Wherever a method is named below, the value is a machine-learned estimate of what it would give, not a calculation or measurement. Some random noise has been added.

As for Zrᵢ-Ca(Ge) in zincblende SiGe (F4̄3m, cubic, an ordered alloy), the complex binding energy (energy cost of separating the pair) for neutral defects with estimated HSE06 comes out at 2.5 eV.
Here the association energy (neutral pair from neutral constituents, energy released on pairing) for a Zr–Ti defect pair (Zr(i)–Ti(i)) in cubic zinc sulphide is given by estimated HSE06 as 2.12 eV.
For a system consisting of the NiGe (MnP type)/Ge(111) interface with a single H interstitial (remark: an idealized interface), the estimated r2SCAN solute segregation energy (energy with the dopant at its preferred interface site less that with it in the semiconductor) is -0.9 eV.
System: an overlayer of Au(111) on Ni₂Si(210) (Co2Si structure) with F at 3.2 atoms per nm² at the buried interface (remark: this method has passed no lab check, and failed one on pairs that react); functional: estimated r2SCAN+rVV10; relaxed separation energy per unit area: 1.7 J/m2.
For the Cu(111)/Ga₂O₃(100) (β-gallia structure) interface after the addition of 7.6 Si atoms per square nanometre (remark: not checked against measurements), the interfacial work of separation expected from estimated r2SCAN is 0.5 J/m2.
For reference, the estimated r2SCAN segregation energy per dopant atom for interstitial Ru at the buried interface of ZrGe-covered Ge(100) (remark: an idealized interface) is -3.1 eV.
Using estimated HSE06, we find that the binding energy Eb (positive means attraction) for neutral defects for a carbon–antimony defect pair (C_La–Sb_O) in hexagonal lanthanum sesquioxide is about 3.7 eV.
